ML-r2SCAN+rVV10 with HSE06 band edges predicts that the GaP(110)/AlInAs₂(100) [zincblende (110)] heterointerface has a valence band lineup (GaP measured from AlInAs₂) of -0.3 eV.
ML-r²SCAN predicts that rhombohedral Mg₂SnGeS₆O₂₄ (R3) has a bulk modulus B of 54 GPa.
ML-r²SCAN gives tetragonal SrKI₂F (P4/nmm) a bulk modulus B of 16 GPa.
ML-r2SCAN and r2SCAN+rVV10 gives P-WCu₂S₄ a static dielectric constant of 6.0.
ML-r2SCAN+rVV10 predicts that WSi₂N₄ monolayer supported on As(0001) has an unrelaxed separation energy per unit area of 0.3 J/m2.
ML-r²SCAN predicts that monoclinic BaCdSi₂O₆ (C2/m) has a G-modulus of 37 GPa.
ML-r²SCAN predicts that rhombohedral TaAlSr₂O₆ (R3̄m) has a mh* of 1.8 mₑ.
ML-r2SCAN+rVV10 gives Sr5Mn5O13 (P4/m) a conduction-band effective mass of 1.1 mₑ.
ML-r2SCAN+rVV10 predicts that glassy Te₀.₆₉Sb₀.₁₉Zn₀.₀₈S₀.₀₄ (remark: a learned potential made the glass) has an energy of formation ΔEf of 0.0 eV atom⁻¹.
ML-r²SCAN predicts that AuPtMo (P4/nmm) has a formation enthalpy of -0.1 eV atom⁻¹.
ML-HSE06 gives La3Y2IO12 (P-1) an electronic contribution to the dielectric constant of 3.8.
ML-r2SCAN+rVV10 predicts that SnS monolayer supported on Re(101̄0) has an unrelaxed separation energy per unit area of 3.1 J/m2.
ML-r²SCAN predicts that orthorhombic IrTi₅Hf₆ (Immm) has a ħω_p of 2.3 eV.
ML-r2SCAN+rVV10 gives monoclinic RbCsSiTeSe₂ (C2/m) (remark: without LO-TO splitting) a top zone-centre optical mode of 462 cm-1.
ML-r²SCAN predicts that monoclinic Co₂AgPd₈ (C2/m) has a predicted energy gap of 0.0 eV.
ML-r²SCAN predicts that AgGa5S8 (I-42m) has an electronic contribution to the dielectric constant of 5.8.